Estimated by a model fitted to DFT

polar orthorhombic HfO2 [Pca21, No. 29], C_{O}–Se_{O} center / ML-estimated HSE06 / binding energy (neutral pair from neutral constituents, isolated defects minus complex): 1.54 eV
diamond cubic Si [Fd-3m, No. 227], Pt_{Si}–K_{i} center / ML-predicted HSE06 / binding energy (Fermi level at the valence band maximum, isolated defects minus complex): -0.12 eV
monoclinic ZrO2, Si_{Zr}–N_{i} center / estimated HSE06 / binding energy (Si_{Zr}× + N_{i}••• -> (Si_{Zr}-N_{i})•••, isolated defects minus complex): 2.22 eV
α-quartz SiO2, P_{Si}–K_{i} center / estimated HSE06 / binding energy (P_{Si}′ + K_{i}• -> (P_{Si}-K_{i})×, isolated defects minus complex): 2.17 eV
InGaZnO4 [P2/m, No. 10], F_{O}–Na_{Ga} center, ordered arrangement of the alloy atoms / ML-HSE06 / binding energy (F_{O}• + Na_{Ga}′ -> (F_{O}-Na_{Ga})×, isolated defects minus complex): 1.11 eV
beta-Ga2O3 [C2/m, No. 12], Fe_{Ga}–Ni_{Ga} center / ML-HSE06 / binding energy (neutral pair from neutral constituents, isolated defects minus complex): 0.14 eV
4H-SiC, vanadium at the Si position next to interstitial Si / ML-HSE06 / binding energy (vanadium_{Si}′ + Si_{i}•• -> (vanadium_{Si}-Si_{i})•, isolated defects minus complex): 2.52 eV
rutile (TiO2), H_{i}–N_{i} center / surrogate HSE06 / binding energy (neutral pair from neutral constituents, isolated defects minus complex): 1.56 eV
alpha-GaN, F_{N}–C_{i} center / ML-HSE06 / binding energy (F_{N}•• + C_{i}× -> (F_{N}-C_{i})••, isolated defects minus complex): 0.93 eV
A-type La2O3, As_{O}–Sr_{La} center / estimated HSE06 / binding energy (As_{O}′ + Sr_{La}′ -> (As_{O}-Sr_{La})′′, isolated defects minus complex): -0.02 eV
β-Si3N4, Mg_{Si}–Sn_{Si} center / surrogate HSE06 / binding energy (Mg_{Si}′′ + Sn_{Si}′′ -> (Mg_{Si}-Sn_{Si})′′′′, isolated defects minus complex): -1.43 eV
zincite (ZnO), Ag_{Zn}–Mn_{i} center / ML-predicted HSE06 / binding energy (Ag_{Zn}′ + Mn_{i}• -> (Ag_{Zn}-Mn_{i})×, isolated defects minus complex): 1.18 eV